Calculated results with some random noise added

monoclinic HfO2 (P21/c), N on O's site next to Ta on Hf's site by approximate HSE06 → acceptor level (0/−) below Ec 0.82 eV
monoclinic zirconia, Y-Y pair (YZr–YZr) by approximate HSE06 (remark: the host may rearrange around Y_Zr–Y_Zr(+2); the host may rearrange around Y_Zr–Y_Zr(+1)) → double donor level (2+/+) above Ev 0.39 eV